Machine-learning estimates, not calculations

surrogate HSE06 predicts that a single Ca atom replacing Hf with substitutional Ni on the Hf site as its nearest neighbour in monoclinic HfO2 (P21/c) has a binding energy (positive if they attract) (Fermi level at the host's own trapped hole's level) of 0.48 eV.